Estimated by a model fitted to DFT

Compound & Symmetry & System & Functional & Remark & Charge-state transition level (+/2+) referenced to the VBM [eV] \\
\hline
wurtzite AlN & P63mc & Cl on N's site next to Sc on Al's site & estimated HSE & shallow levels aren't counted & 4.49 \\